{"formula": "CaSb₂", "sg": "Cmcm", "case": "Sb_Ca + Ca_Sb antisite pair, charge: 0", "xc": "ML-r2SCAN+rVV10", "antisite pair formation energy (nearby sites) [eV]": 1.83}